Estimates, from a fitted model

For each compound: ML-estimated bulk modulus [GPa]; ML-estimated α_L [×10⁻⁶ K⁻¹]; ML-estimated volume per atom V₀ [Å³]
Co4Pd: 190 13.6 11.9
LiLaCdGe: 58 16.7 23
PNb0.99Mo0.01V [Im-3m]: 210 8.4 14.1
Rb0.9Na1.1MgC2O6: 55 21.5 12.0
Ta0.09W0.91B: 360 5.8 10.4
Ca0.06Ba2.94W2O9: 74 11.3 14.7
NaSbCl2O2: 24 25.9 19.8
NdMn2NbO6: 140 9.0 12.3
ErCuH3SeO6: 53 13.0 11.2
BaCdGeO4: 77 9.4 15.9
FeAs2O4 [#135]: 48 11.6 14.3
LaZn0.66Ga0.34N3: 120 10.6 13.7
LiZnF3 [#62]: 78 18.3 10.2
Bi2Mg2O7: 130 8.2 12.3
BaSb2Ge9: 49 12.1 25
LaCd4P12: 54 8.7 22